Task: estimate the ML-r2SCAN+U+rVV10 result for monoclinic Cl6SbW (C2/c).
Answer: mean electron mass 1.80 m_e

Task: estimate the ML-r2SCAN with HSE06 band edges result for F_O in rhombohedral Hf7O16Sr2 (R-3) (in the growth regime where the defect forms most readily) (remark: further charges may be stable).
Answer: formation energy with Fermi level in mid gap -1.17 eV

Q: What does ML-r²SCAN give for Ru in Ni at 450 K?
A: The free energy of segregation to grain boundaries is -0.23 eV.

Q: What does ML-r2SCAN+rVV10 with HSE06 band edges give for tetragonal TiAl(101) on a PbFCl-type CaHBr(001) substrate (remark: this method failed a lab check)?
A: The electron barrier is 1.19 eV.

Task: estimate the ML-r2SCAN+U result for triclinic BaCr2F12Li2 (P1).
Answer: energy of formation -3.13 eV/atom

Task: estimate the ML-r²SCAN result for tetragonal Cu8Ni (I4/mmm).
Answer: bulk modulus 171 GPa

Task: estimate the ML-r2SCAN+rVV10 result for amorphous Si51In49 oxide (remark: a learned potential made the glass).
Answer: formation energy -2.40 eV/atom

Q: What does ML-r²SCAN give for monoclinic Ba2OSe (P2_1)?
A: The shear modulus is 15.4 GPa.

Task: estimate the ML-r²SCAN result for cubic N8TaTi7 (Fm-3m) (remark: without LO-TO splitting).
Answer: top optical phonon 624 cm-1

Q: What does ML-r²SCAN give for Mo5As2P4 (R3m)?
A: The phonon-limited resistivity at 300 K is 56 μΩ cm.

Task: estimate the ML model of a learned potential result for a-Ga15Sb16S69.
Answer: density 3.39 g/cm³

Task: estimate the ML-r²SCAN result for CuCrSnSe4 (Imma).
Answer: shear modulus 34.6 GPa

Q: What does an ML model of a dielectric-dependent hybrid + SOC give for the CaxPb1−xHfO3 (x = 0.5)/KNbO3 heterojunction, (001) orientation, at the in-plane lattice constant of K0.5Ag0.5NbO3 (remark: this method failed a lab check)?
A: The hole barrier from the first layer into the second is 1.00 eV.

Q: What does ML-r²SCAN give for the interchange of one Sn atom and one In atom in monoclinic In2O4Sn (C2/c) (charge: 0)?
A: The energy to exchange two nearby atoms is 0.36 eV.

Q: What does ML-r2SCAN+rVV10 give for amorphous Hf73Ti17Al10 oxynitride with 28% N (remark: a learned potential made the glass)?
A: The density is 8.48 g/cm³.

Task: estimate the ML-r²SCAN result for an amorphous SiO2/HfO2 gate stack with 75% Tb–25% La oxide dipole layer (remark: a learned potential made the glass; this method failed a lab check; the HfO2 is largely crystalline).
Answer: threshold shift -0.477 V